Estimates, from a fitted model

For each compound: ML-estimated enthalpy of formation [eV per atom]; ML-estimated characteristic Debye temperature [kelvins]; ML-estimated bulk modulus [GPa]; ML-estimated atomic volume [Å^3]
Na2Mg4Cu6BMo2 | 0.00, 291, 75, 16.65
MnH2SbO5 | -1.5, 469, 87, 9.59
Li4Si5O12 | -3.0, 667, 69, 11.42
Cu(BF4)F | -2.5, 304, 21.0, 12.07
FeInRh2 | -0.37, 286, 189, 14.81
Li₁₂ZnSb₂O₁₂ | -2.1, 609, 92, 9.49
TlMnCl₃ | -1.4, 194, 30.3, 25.5
OsAs₃ | -0.33, 365, 150, 18.11
H₂.₉La₀.₉Pd₀.₁ | -0.59, 376, 58, 11.30
F7Te (I4/mmm) | -2.0, 184, 9.2, 14.91
LiNb | 0.12, 277, 63, 17.37
YbZn₁₃ | -0.19, 335, 82, 15.87
CoAg₃ | 0.20, 244, 114, 15.71
ZrSr | 0.07, 183, 28.2, 35.4
Sn₂Ge | 0.01, 241, 54, 29.9
K₂TiBr₆ | -1.7, 146, 14.8, 31.2
AuSe₀.₈S₀.₂ | -0.03, 134, 34.9, 22.5
Ba₂MgN₂ | -0.70, 231, 49.4, 22.3
CaZn₃C₄O₁₂ | -1.9, 482, 105, 10.27
Ca₃Bi | -0.68, 224, 31.4, 33.5
BaBi2O4 | -1.8, 184, 26.2, 19.15
Cs2RbCeCl6 | -2.5, 155, 16.9, 37.9
LaCu | -0.15, 170, 47.5, 24.4
Ga₂CuO₄ | -1.9, 517, 181, 10.30
K2AgI3Cl2O12 | -0.58, 206, 24.8, 17.14
Cr₃Ag₄As₃O₁₄ | -1.5, 352, 105, 12.24
FeI₃ | -0.30, 120, 12.8, 35.6
Ag2HgCl4 | -0.71, 108, 27.9, 24.2
CdSbO₂I | -1.2, 188, 41.1, 20.8
TbGeO | -2.4, 318, 97, 17.91
Cs₂SnPd₂F₁₀ | -2.4, 213, 30.8, 17.96
PV₂ | -0.8, 570, 194, 12.81